# A fitted model's guesses for real and hypothetical materials

ML-r2SCAN+rVV10 gives Cs2CuTaSe4 (space group Fddd) an average electron effective mass of 2.23 m_e. ML-DFT (r2SCAN) gives Sc$_3$RbF$_{10}$ (space group Pmma) an average electron effective mass of 2.64 m_e. ML-r2SCAN+rVV10 gives Ba$_2$MgB$_2$O$_6$ (space group R$\bar{3}$m) an average electron effective mass of 1.32 m_e. ML-DFT (r2SCAN) gives ScLiSi$_2$O$_6$ pyroxene (space group C2/c) an average electron effective mass of 6.5 m_e. ML-DFT (r2SCAN) predicts that Fe$_2$GdLaO$_6$ (space group Pm) has an average electron effective mass of 4.9 m_e. ML-DFT (r2SCAN) gives Pb3TiS5 (space group P21) an average electron effective mass of 2.12 m_e. ML-DFT (r2SCAN) gives CuAg$_2$F$_8$ (space group Ima2) an average electron effective mass of 3.0 m_e. ML-DFT (r2SCAN) predicts that AlZnCuSe$_3$ (space group Cm) has an average electron effective mass of 0.155 m_e. ML-DFT (r2SCAN) predicts that TcTlNaF6 (space group P-31c, no. 163) has an average electron effective mass of 35 m_e. ML-r2SCAN+rVV10 gives Li3CuV4O12 (space group R3c) an average electron effective mass of 4.3 m_e. ML-r2SCAN+rVV10 predicts that Cs2AgRhBr6 (space group P-3m1) has an average electron effective mass of 1.16 m_e. ML-r2SCAN+rVV10 gives ordered Na$_{0.8}$Li$_{0.2}$F (space group I4/m) an average electron effective mass of 0.58 m_e. ML-r2SCAN+rVV10 gives C$_{16}$H$_{16}$N$_4$O$_3$ (space group P$\bar{1}$) an average electron effective mass of 7.9 m_e. ML-HSE06 with spin-orbit coupling where it matters, over all directions predicts that ZrGe2PbN4 (space group Pna21, no. 33) has an average electron effective mass of 0.58 m_e. ML-DFT (r2SCAN) predicts that NbPtGa (space group F-43m) has an average electron effective mass of 0.235 m_e. ML-DFT (r2SCAN) gives ScLa$_3$N$_4$ (space group P2/c) an average electron effective mass of 0.33 m_e.